Approximate values from a learned model (not first-principles results).

When SiB6As (space group P-1) is calculated with ML-r²SCAN+rVV10, the vibrational free energy (1000 K) is -59 meV/atom.
When SrTi6O13 (space group P-1) is calculated with ML-DFT-r2SCAN, the vibrational free energy (1000 K) is -191 meV/atom.
When In2Pd2Al (space group C2/c) is calculated with ML-DFT-r2SCAN, the vibrational free energy (1000 K) is -446 meV/atom.
We ran ML-DFT-r2SCAN on Mg2Bi2O5 (space group P21/c) and found that its vibrational free energy (1000 K) is -263 meV/atom.
We ran ML-r²SCAN+U on Cr2CoMnO6 (space group R-3) and found that its vibrational free energy (1000 K) is -154 meV/atom.
When ZrPt4Zn (space group F-43m) is calculated with ML-DFT-r2SCAN, the vibrational free energy (1000 K) is -488 meV/atom.
We ran ML-r²SCAN+U on NiCoO3 (space group R3) and found that its vibrational free energy (1000 K) is -156 meV/atom.
We ran ML-r²SCAN+U on Sr4MnTaO8 (space group Cmmm) and found that its vibrational free energy (1000 K) is -277 meV/atom.